# A fitted model's guesses for materials that may not exist (not calculations)

| Crystal | Space group | Case | Method | Remark | Result |
|---|---|---|---|---|---|
| Sr2MnBi2O8(OH) | P2_1/m | (0 0 1) face, from the bulk band edges | ML-r2SCAN+U | - | ionization energy 5.23 eV |
| monolayer SnS on NiTe2 | - | - | ML-r2SCAN+rVV10 | - | unrelaxed work of separation 0.40 J/m² |
| Tb3CeTe3N2 | I-42d | (110) surface, from the bulk band edges | ML-r2SCAN meta-GGA | 4f levels left out | ionization energy 3.87 eV |
| In0.375Ga0.625As/In0.9375Al0.0625P on GaSb(001) | - | - | ML-HSE06 + SOC | this method failed a lab check | electron barrier from the first layer into the second 0.47 eV |
| ScNiSi on an AlP(110) substrate | - | - | ML-r2SCAN meta-GGA | - | interface energy 0.59 J/m² |
| Ca5Bi2Te7Se | P-1 | - | ML-r2SCAN+rVV10 | - | estimated band gap 1.45 eV |
| La2Sc2Cu7S8O4 | Imm2 | - | ML-HSE06 hybrid DFT | - | estimated band gap 0.00 eV |
| Sr3Be6C4N2 | Cmmm | - | ML-r2SCAN meta-GGA | - | formation energy -0.44 eV/atom |
| In0.1875Al0.8125As0.625Sb0.375/GaAs0.875Sb0.125 on InP(001) | - | - | ML-HSE06 + SOC | this method failed a lab check | electron barrier from the first layer into the second -0.74 eV |
| MgMnF4 | Cmmm | - | ML-r2SCAN+U | - | bulk modulus 101 GPa |
| CaCuS4 | C2/m | - | ML-r2SCAN meta-GGA | - | estimated band gap 0.00 eV |
| Ba2AsCl | R-3m | - | ML-DD-r2SCANH with spin-orbit coupling | - | estimated band gap 2.05 eV |
| GdNb9SnO25 | P2_1 | - | ML-r2SCAN meta-GGA | - | estimated band gap 2.14 eV |
| iron tetraphosphide | P-1 | at T = 300 K | ML-r2SCAN meta-GGA | - | isotopically pure lattice thermal conductivity 42 W/(m K) |
| ZrAu8Al2 | C2/m | - | ML-r2SCAN meta-GGA | - | estimated band gap 0.00 eV |
| ZnThMo3O12 | P6_3/m | at T = 300 K | ML-r2SCAN meta-GGA | - | isotopically pure lattice thermal conductivity 1.15 W/(m K) |
| Cu(111) on NaTaO3(001) (orthorhombic perovskite structure) | - | - | ML-r2SCAN+rVV10 with HSE06 band edges | - | electron barrier 0.22 eV |
| Au7Ir | I4/mmm | (1 1 0) face | ML-r2SCAN meta-GGA | - | surface energy 1.14 J/m2 |
| GaP1−xSbx (x = 0.5)–GaAs heterointerface on a (001) GaAs substrate | - | - | ML-HSE06 + SOC | this method failed a lab check | electron barrier from the first layer into the second -0.34 eV |
| SnTi2S6 | P1 | - | ML-r2SCAN meta-GGA | without LO-TO splitting | highest zone-center phonon frequency 400 cm-1 |
| Fr3Mg3In7GaSb11 | P4 | - | ML-r2SCAN+rVV10 | - | mean linear thermal expansion at 300 K 10.9 ppm/K |
| Pr3YO6 | P-1 | neutral oxygen vacancy, O-rich chemical potentials | ML-r2SCAN meta-GGA | - | formation energy 6.68 eV |
| In2TeBr4 | P21/c | (100) surface | ML-r2SCAN+D4 | - | ionization energy 6.75 eV |
| cubic Li2Te(111)/tetragonal SnO(001) interface | - | - | ML-r2SCAN+rVV10 with HSE06 band edges | - | valence offset (film less substrate) -0.36 eV |